| Compound | Symmetry | Functional | Spectral width of the indefinite-permittivity range [eV] |
|---|---|---|---|
| Au$_{6}$Cu$_{5}$Hf | Immm | ML-r²SCAN | 0.000 |
| Co$_{5}$TaZr$_{2}$As$_{2}$ | P4/mbm | ML-r²SCAN | 0.000 |
| ScNb3Ti4 | Pmmm | ML-r²SCAN | 0.000 |
| BiGa$_{2}$HfCa | Imm2 | ML-r²SCAN | 0.000 |
| Au$_{4}$YLa$_{3}$ | P4/mmm | ML-r²SCAN | 0.000 |
| Sn$_{4}$LaSr | P6/mmm | ML-r²SCAN | 0.000 |
| Zn$_{3}$F$_{2}$ | R$\bar{3}$ | ML-r²SCAN | 0.870 |
| Al8PtPd2 | Immm | ML-r²SCAN | 0.000 |
| Sc10CoSn3 | P63/mmc | ML-r²SCAN | 0.000 |
| Pt$_{5}$Zn$_{4}$Zr | P4/mmm | ML-r²SCAN | 0.000 |
| CuRu$_{5}$V$_{3}$Ge | R$\bar{3}$m | ML-r²SCAN | 0.000 |
| Pt$_{4}$YU$_{2}$Sb$_{3}$ | P$\bar{4}$m2 | ML-r²SCAN | 0.000 |
| Ag$_{2}$In$_{3}$Y$_{2}$ | Cmmm | ML-r²SCAN | 0.000 |
| MgIn$_{2}$Ge$_{6}$ | P6/mmm | ML-r²SCAN | 0.001 |
| SnUTe | C2 | ML-r²SCAN | 0.000 |
| SrLa5Zn4 | P4/mmm | ML-r²SCAN | 0.000 |
| Se$_{3}$Ir$_{2}$Sn$_{4}$ | C2/m | ML-r²SCAN | 0.000 |
| Hf$_{4}$MnAs$_{6}$Rh | P$\bar{4}$ | ML-r²SCAN | 0.000 |
| Cu$_{2}$Y$_{2}$Sb$_{15}$ | P$\bar{3}$m1 | ML-r²SCAN | 0.000 |
| Ga$_{2}$Pt$_{2}$CaNi | P$\bar{3}$m1 | ML-r²SCAN | 0.000 |
| LaAgHf | P4/nmm | ML-r²SCAN | 0.000 |
| Ga$_{2}$Zn$_{6}$Sr | P4/mmm | ML-r²SCAN | 0.000 |
| ordered NbMg$_{0.5}$Zn$_{0.5}$Rh$_{2}$ | Cc | ML-r²SCAN | 0.000 |
| RhIr$_{3}$Cu$_{3}$Mn$_{2}$S$_{12}$ | P4mm | ML-r²SCAN | 0.000 |
| ZnCu$_{9}$Y$_{2}$ | P4/mmm | ML-r²SCAN | 0.000 |
| LiZnNi$_{7}$P$_{2}$Pt | P1 | ML-r²SCAN | 0.000 |
| Pt$_{4}$Ni$_{2}$Sc | Cm | ML-r²SCAN | 0.000 |
| SnRu$_{5}$Sr$_{6}$ | Immm | ML-r²SCAN | 0.000 |
| Al$_{7}$Cu$_{2}$Ni$_{2}$ | Fdd2 | ML-r²SCAN | 0.000 |
| Ac2HgH4 | Cmce | ML-r²SCAN | 0.005 |
| HfSc$_{4}$OS$_{2}$ | P2/m | ML-r²SCAN | 0.000 |
| La2Pd6AlB | R-3m | ML-r²SCAN | 0.000 |